# Predictions of a model fitted to DFT for materials that may not exist (not calculations)

ML-r2SCAN+rVV10 with HSE06 band edges run on monolayer GaTe on PtTe2 (remark: this method failed a lab check) finished: electron barrier = 0.8 eV